# Values estimated by a neural network (not first-principles results)

## amorphous 60HfO2·22SiO2·12MgO·6TiO2
ML-r²SCAN+rVV10 results
remark: a learned potential made the glass
Young's modulus: 123 GPa

## amorphous 62.1SiO2·21.4Al2O3·16.6Y2O3
ML-r²SCAN+rVV10 results
remark: a learned potential made the glass
Young's modulus: 94 GPa

## amorphous 80Ta2O5·20Nb2O5
ML-r²SCAN+rVV10 results
remark: a learned potential made the glass
Young's modulus: 86 GPa

## amorphous Fe73W17C10
ML-r2SCAN meta-GGA results
remark: a learned potential made the glass; the modulus is about 15% above a fully relaxed glass's
Young's modulus: 165 GPa

## amorphous 94.7SiO2·2.6P2O5·2.6Y2O3
ML-r²SCAN+rVV10 results
remark: a learned potential made the glass
Young's modulus: 66 GPa

## amorphous Al0.7Si0.3O0.394N0.837
ML-r²SCAN+rVV10 results
remark: a learned potential made the glass
Young's modulus: 214 GPa

## amorphous Ge23Sb77
ML-r²SCAN+rVV10 results
remark: a learned potential made the glass
Young's modulus: 35 GPa

## amorphous Al0.53Hf0.47O1.056N0.453
ML-r²SCAN+rVV10 results
remark: a learned potential made the glass
Young's modulus: 167 GPa

## amorphous Ta0.8Al0.2O1.759N0.36
ML-r²SCAN+rVV10 results
remark: a learned potential made the glass
Young's modulus: 115 GPa

## amorphous Ca42Ta14Ge35Se9
ML-r²SCAN+rVV10 results
remark: a learned potential made the glass
Young's modulus: 49 GPa

## amorphous 75TiO2·13SiO2·6GeO2·6HfO2
ML-r²SCAN+rVV10 results
remark: a learned potential made the glass
Young's modulus: 110 GPa

## amorphous 49.1Ta2O5·29.5Al2O3·21.4HfO2
ML-r²SCAN+rVV10 results
remark: a learned potential made the glass
Young's modulus: 108 GPa

## amorphous B51C21N28 (2.186 g/cc)
ML-r²SCAN+rVV10 results
remark: a learned potential made the glass
Young's modulus: 214 GPa

## amorphous Ta62Cu27B11
ML-r2SCAN meta-GGA results
remark: a learned potential made the glass; the modulus is about 15% above a fully relaxed glass's
Young's modulus: 151 GPa

## amorphous 96ZrO2·4BaO
ML-r²SCAN+rVV10 results
remark: a learned potential made the glass
Young's modulus: 133 GPa

## amorphous 57.9HfO2·24GeO2·9.3Nb2O5·8.7SiO2
ML-r²SCAN+rVV10 results
remark: a learned potential made the glass
Young's modulus: 103 GPa

## amorphous Y8Se92
ML-r²SCAN+rVV10 results
remark: a learned potential made the glass
Young's modulus: 14 GPa

## amorphous 85.6TiO2·11.3TeO2·3.1Ta2O5
ML-r²SCAN+rVV10 results
remark: a learned potential made the glass
Young's modulus: 106 GPa

## amorphous Fe81Hf17Ta2
ML-r2SCAN meta-GGA results
remark: a learned potential made the glass; the modulus is about 15% above a fully relaxed glass's
Young's modulus: 133 GPa

## amorphous 37.1B2O3·24.2Ga2O3·30.6WO3·8.1SiO2
ML-r²SCAN+rVV10 results
remark: a learned potential made the glass
Young's modulus: 42 GPa

## amorphous Sn8Ge35Si10S47
ML-r²SCAN+rVV10 results
remark: a learned potential made the glass
Young's modulus: 33 GPa

## amorphous Sb15Te61Se24
ML-r²SCAN+rVV10 results
remark: a learned potential made the glass
Young's modulus: 19 GPa

## amorphous Cr70Co14B16
ML-r2SCAN meta-GGA results
remark: a learned potential made the glass; the modulus is about 15% above a fully relaxed glass's
Young's modulus: 159 GPa

## amorphous Sn13Te87
ML-r²SCAN+rVV10 results
remark: a learned potential made the glass
Young's modulus: 21 GPa